Hf3NaSe4 (I4/mmm) | ML-r²SCAN | magnetization M 0.000 μ_B/atom
Co5TaB2 (Ibam) | ML-r²SCAN | R(550 nm) 56.8 %
Hf2Ca3O7 (I4/mmm) | ML-r²SCAN | Debye temp. 512 K
Ta4OTe9Ag4 (C2/c) | ML-r2SCAN+SOC | valence-band spin splitting Δ_v 0.00 meV
RbTlSe (P21/m) | ML-r2SCAN+rVV10 | energy separation ΔE to the next valence band 0.371 eV
BaAl4ZnIr2Rh2 (P-1) | ML-r²SCAN | resistivity–mean free path product along the worst axis 46.8 ×10⁻¹⁶ Ω m²
Nb3OBr7 (P3m1), at a temperature of 300 K | ML-r2SCAN+rVV10 | lattice contribution to the thermal conductivity 3.8 W/m-K
Y8Pd2Sr (C2/m) | ML-r²SCAN | ρ_0λ along the best axis 25.7 ×10⁻¹⁶ Ω m²
ScLuAs2O8 (I-4m2) | ML-r²SCAN | ε_ionic 7.6
In7Ga6MoSb6P7S (R3) | ML-r2SCAN+rVV10 | maximum local magnetic moment 1.92 Bohr magnetons
Sr2BiAlTe5 (Cmc21) | ML-r2SCAN+rVV10 | Debye temp. 181 K
Al0.9375Ga0.0625As/Zn0.5625Cd0.4375Se (substrate: MgS0.5Se0.5(001)) | ML-HSE06+SOC | estimated energy gap of Zn0.5625Cd0.4375Se 1.80 eV